Estimates for ideal, clean interfaces

the tetragonal Sn(100)/rhombohedral NaNO3(11-20) interface was studied in ML-r²SCAN+rVV10 (remark: this method failed a lab check: work of separation), where its work of separation per unit area equals 0.3 J/m².